Rough figures, taken from calculations and perturbed at random.

If you need the VBO (antimonene − MgAl₂S₄) for 1L-MgAl₂S₄/1L-antimonene (remark: this method failed a lab check: barrier for holes), approximate r2SCAN+rVV10 with HSE06 band edges gives 1.0 eV.
For arsenic incorporated interstitially in an amorphous Zr₀.₅₀Si₀.₅₀ film contacting Si (site 2 of sample 2, with 4 zirconium and 3 silicon neighbors), the approximate HSE06 with spin–orbit coupling electron Schottky barrier shift ΔφBn is 0.24 eV.
Going by approximate r2SCAN (Ansatz, unrelaxed), the E_seg relative to the bulk for the As-for-Si substitution in layer 1 of a-Ti₀.₅₀(Si,Ge)0.50/Si₀.₅Ge₀.₅ interface sample 12 (site 1, NN: 2 Ge + 2 Si) should be about -0.9 eV.
Approximate HSE06 hybrid DFT puts the E_seg (relative to bulk Si₀.₅Ge₀.₅) for aluminum replacing germanium or silicon at the interface of Si₀.₅Ge₀.₅ grown on (001)-oriented germanium (1.55×10¹⁴ per cm²) (remark: the alloy is an ordered stand-in) at about -0.18 eV.
